Estimated by a model fitted to DFT

[estimated r2SCAN+rVV10] Fm-3m Pb(100) on Aea2 Si2CN4(100) (remark: this method failed a lab check: work of separation): work of separation = 0.62 J/m²
[estimated r2SCAN+rVV10] LaGa2(0001)/TiW(111) [bcc (111)] stack: work of separation = 3.61 J/m²
[estimated r2SCAN+rVV10] BaMg2P2(0001)/KInTe2(100) stack: work of separation = 0.41 J/m²
[estimated r2SCAN+rVV10] LaPd3(100)/BaZrO3(100) stack (remark: this method failed a lab check: work of separation): work of separation = 2.35 J/m²
[estimated r2SCAN+rVV10] I41md TaAs(001) on Fd-3m Bi2Ru2O7(100): work of separation = 3.33 J/m²
[estimated r2SCAN+rVV10] LaNi2(100)/LaPb3(100) stack: work of separation = 2 J/m²
[estimated r2SCAN+rVV10] CrB4(100)/Ag(110) stack: work of separation = 2.61 J/m²
[estimated r2SCAN+rVV10] YbPd(110)/Ba2ZnAs2(010) stack (remark: this method failed a lab check: work of separation): work of separation = 1.02 J/m²
[estimated r2SCAN+rVV10] Pm-3n Mo3Ge(111) on I41/amd CaCrO4(100) (remark: this method failed a lab check: work of separation): work of separation = 2.24 J/m²
[estimated r2SCAN+rVV10] BaAg2(121)/Pd(111) stack: work of separation = 2.68 J/m²
[estimated r2SCAN+rVV10] Sr2Nb5O9(001)/As2Te3(100) stack (remark: this method failed a lab check: work of separation): work of separation = 0.81 J/m²
[estimated r2SCAN+rVV10] NbC(100)/Ag(110) stack: work of separation = 1.57 J/m²
[estimated r2SCAN+rVV10] NaTmS2(10-14)/AgGaS2(110) stack: work of separation = 0.67 J/m²
[estimated r2SCAN+rVV10] CsPbF3(110)/CuAlTe2(110) stack: work of separation = 0.84 J/m²
[estimated r2SCAN+rVV10] YbIn(110)/SrSi6N8(010) stack (remark: this method failed a lab check: work of separation): work of separation = 1.69 J/m²
[estimated r2SCAN+rVV10] film of Ta(110) on Al2SiO5(101) (remark: this method failed a lab check: a work of adhesion's change between two substrates): work of separation = 1.57 J/m²
[estimated r2SCAN+rVV10] PdSi(011)/LiF(100) stack (remark: this method failed a lab check: work of separation): work of separation = 0.35 J/m²
[estimated r2SCAN+rVV10] RhTe(10-10)/hexagonal ZnS(10-10) stack (remark: this method failed a lab check: work of separation): work of separation = 0.39 J/m²
[estimated r2SCAN+rVV10] P6/mmm TiB2(0001) on P-4m2 Si3Ge(210) [diamond structure (310)] (remark: this method failed a lab check: work of separation): work of separation = 3.95 J/m²
[estimated r2SCAN+rVV10] SrH2(011)/MnTe(10-10) stack: work of separation = 1.05 J/m²
[estimated r2SCAN+rVV10] Ti(10-10)/Ni(110) stack: work of separation = 5.68 J/m²
[estimated r2SCAN+rVV10] P63/mmc Zr2InN(0001) on R-3m RbNdSe2(10-14) (remark: this method failed a lab check: work of separation): work of separation = 1.41 J/m²
[estimated r2SCAN+rVV10] TmIn3(111)/LiPd(0001) stack: work of separation = 2.59 J/m²
[estimated r2SCAN+rVV10] Ru(10-11)/Cu3AsS4(010) stack (remark: this method failed a lab check: work of separation): work of separation = 3.02 J/m²